Estimated by a model fitted to DFT

Formula & Method & Remark & Work of separation [J/m²] \\
\hline
Im-3m Cr(110)/P2/c InNbO4(110) stack & ML-r²SCAN+rVV10 & this method failed a lab check: work of separation & 2.52 \\
Imma BaPbO3(121)/F-43m TiPtGe(110) stack & ML-r²SCAN+rVV10 & - & 4.22 \\
P6/mmm TiB2(10-12)/I4/mmm HfH2(101) stack & ML-r²SCAN+rVV10 & - & 3.22 \\
P6/mmm CoSn(10-10) on Pm-3m ScPt(110) & ML-r²SCAN+rVV10 & - & 2.58 \\
P63/mmc PtSb(10-10) on P-3m1 Rb2PtC2(10-10) & ML-r²SCAN+rVV10 & this method failed a lab check: work of separation & 0.54 \\
Cmce P(010) on I-42d ZnGeAs2(110) & ML-r²SCAN+rVV10 & - & 0.25 \\
P-3m1 SrMg2Bi2(0001)/Cmc2_1 Cs2Se3(110) stack & ML-r²SCAN+rVV10 & - & 0.43 \\
Fm-3m Ir(111)/Fm-3m K2PtCl6(110) stack & ML-r²SCAN+rVV10 & this method failed a lab check: work of separation & 0.78 \\